Estimated by a model fitted to DFT

ML-HSE predicts that C on O's site next to Y on Si's site in alpha-quartz SiO2 in P3221 has a binding energy Eb for C(O) (q = +2) + Y(Si) (q = +1) ⇌ (C(O)-Y(Si)) (q = +3) (positive means attraction) of 5.22 eV.
estimated HSE gives the B–H complex (B(Hf)–H(i)) in ferroelectric orthorhombic hafnium(IV) oxide (remark: shallow levels aren't counted) a (2+/+) defect level above the top of the valence band of 0.71 eV.
ML-predicted HSE gives the vacancy–K complex (V(Zn)–K(i)) in monoclinic indium gallium zinc oxide in P2/m (chemically ordered alloy) (remark: shallow levels aren't counted) a (+/-) defect level above the top of the valence band of 0.77 eV.
ML-predicted HSE predicts that the As–Ba complex (As(N)–Ba(Al)) in 2H-aluminium nitride has a binding energy Eb for As(N) (q = +2) + Ba(Al) (q = +1) ⇌ (As(N)-Ba(Al)) (q = +3) (positive means attraction) of 2.35 eV.
ML-estimated HSE predicts that Al(i) migration in β-gallium sesquioxide in C2/m (1+ charge state) has a migration barrier of 1.29 eV.
estimated HSE predicts that the Ca–Cu complex (Ca(Zr)–Cu(Zr)) in monoclinic zirconium(IV) oxide in P21/c has a binding energy Eb for Ca(Zr) (q = -2) + Cu(Zr) (q = -3) ⇌ (Ca(Zr)-Cu(Zr)) (q = -5) (positive means attraction) of -0.78 eV.
ML-predicted HSE predicts that the Sc–Cl complex (Sc(Si)–Cl(i)) in 4H-carborundum (remark: shallow levels aren't counted) has a (+/0) defect level above the top of the valence band of 0.34 eV.
surrogate HSE gives the In–Mg complex (In(Si)–Mg(Si)) in diamond cubic elemental silicon in Fd-3m a binding energy Eb for In(Si) (q = 0) + Mg(Si) (q = +1) ⇌ (In(Si)-Mg(Si)) (q = +1) (positive means attraction) of 1.64 eV.
ML-estimated r²SCAN predicts that Sr(i) migration in θ-aluminum(III) oxide in C2/m (2+ charge state) has a migration barrier of 1.05 eV.
surrogate HSE predicts that the Si–Sn complex (Si(C)–Sn(C)) in cubic diamond (carbon) has a binding energy Eb for Fermi level in the middle of the gap (positive means attraction) of -3.18 eV.
surrogate HSE predicts that the As–vacancy complex (As(Si)–V(N)) in β-trisilicon tetranitride has a binding energy Eb for neutral defects (positive means attraction) of 3.97 eV.
ML-predicted HSE gives the Be–Na complex (Be(In)–Na(In)) in cubic diindium trioxide (remark: shallow levels aren't counted) a (0/-) defect level above the top of the valence band of 1.1 eV.
estimated HSE gives Al on Hf's site next to P on Zr's site in HfZrO4 in Pc (an ordered alloy) (remark: shallow levels aren't counted) a (2+/+) defect level above the top of the valence band of 0.59 eV.
ML-predicted HSE predicts that Ga on O's site next to Mg on Y's site in cubic Y2O3 in Ia-3 has a binding energy Eb for neutral defects (positive means attraction) of 3.6 eV.
ML-predicted HSE predicts that the Al–N complex (Al(Ge)–N(i)) in diamond-cubic germanium has a binding energy Eb for Al(Ge) (q = -1) + N(i) (q = +1) ⇌ (Al(Ge)-N(i)) (q = 0) (positive means attraction) of 1.06 eV.
ML-r²SCAN predicts that Co(i) migration in zinc-blende cadmium(II) telluride in F-43m (1+ charge state) has a migration barrier of 0.54 eV.
ML-HSE predicts that the Ga–Hf complex (Ga(Ti)–Hf(Ti)) in rutile (titanium(IV) oxide) (remark: shallow levels aren't counted) has a (0/-) defect level above the top of the valence band of 0.34 eV.
ML-estimated HSE gives Bi(i) migration in zinc-blende boron monoarsenide in F-43m (1- charge state) a migration barrier of 1.58 eV.
surrogate HSE predicts that Mo migration by the interstitial mechanism in LaAlO3 in R-3c (rhombohedral, charge +6) has a migration barrier of 3.49 eV.
estimated HSE gives the Ti–Na complex (Ti(Ga)–Na(i)) in cubic gallium monoarsenide a binding energy Eb for Fermi level in the middle of the gap (positive means attraction) of 0.08 eV.
ML-predicted HSE predicts that Sn(i) migration in orthorhombic disilicon dinitride oxide in Cmc21 (neutral charge state) has a migration barrier of 0.79 eV.
ML-estimated HSE predicts that Be on B's site next to interstitial Co in BN in F-43m (remark: shallow levels aren't counted) has a (+/0) defect level above the top of the valence band of 2.67 eV.
ML-predicted HSE predicts that the B–Co complex (B(Ga)–Co(i)) in wurtzite gallium mononitride has a binding energy Eb for Fermi level at the valence band maximum (positive means attraction) of 1.34 eV.
ML-predicted HSE gives Ti incorporated on the Mg sublattice adjacent to an interstitial vanadium atom in rock-salt magnesium monoxide a binding energy Eb for Ti(Mg) (q = +1) + vanadium(i) (q = +1) ⇌ (Ti(Mg)-vanadium(i)) (q = +2) (positive means attraction) of 0.12 eV.